1. Mg2VN3 in Cmc21, Mo on V's site: ML-DD-RSH-CAM (remark: further charges may be stable) ε(+/0) − Ev 2.5 eV
2. Cu2GaSbS4 in Pmn21, copper-site magnesium (Mg_Cu): ML-DD-RSH-CAM (remark: further charges may be stable) ε(+/0) − Ev 1.9 eV